ML estimates for real and hypothetical materials (not calculations):

La6Au5In [Immm] was studied in ML-r²SCAN, where its intrinsic resistivity at 300 K equals 74 uOhm cm.

chromium tungsten phosphide (CrWP) [P-62m] was studied in ML-r²SCAN, where its intrinsic resistivity at 300 K equals 114 uOhm cm.

Within ML-r²SCAN, O2AlAs [R-3m] is found to have an intrinsic resistivity at 300 K of 10 uOhm cm.

tin carbide (SnC) [R-3m] was studied in ML-r²SCAN, where its intrinsic resistivity at 300 K equals 14 uOhm cm.

Within ML-PBEsol, YMg7Zr4FeRh [Pm] is found to have an intrinsic resistivity at 300 K of 77 uOhm cm.

Within ML-r²SCAN, the Sr-Pd-In compound Sr2Pd2In [C2/c] is found to have an intrinsic resistivity at 300 K of 30 uOhm cm.

Within ML-r²SCAN, the La-Zn compound LaZn5 [P6/mmm] is found to have an intrinsic resistivity at 300 K of 28 uOhm cm.

Within ML-r²SCAN, manganese iron gold nitride (Mn2FeAuN) [P4/mmm] is found to have an intrinsic resistivity at 300 K of 31 uOhm cm.

Within ML-r²SCAN, the Dy-Nb-Ni-Pt compound Dy4Nb2Ni3Pt3 [P4/mmm] is found to have an intrinsic resistivity at 300 K of 38 uOhm cm.

strontium nickel germanide (SrNi2Ge) [R-3m] was studied in ML-r²SCAN, where its intrinsic resistivity at 300 K equals 12 uOhm cm.

Within ML-r²SCAN, Hf2SN [R-3c] is found to have an intrinsic resistivity at 300 K of 39 uOhm cm.

Within ML-PBEsol, lithium hafnium telluride (LiHf3Te6) [P-3m1] is found to have an intrinsic resistivity at 300 K of 85 uOhm cm.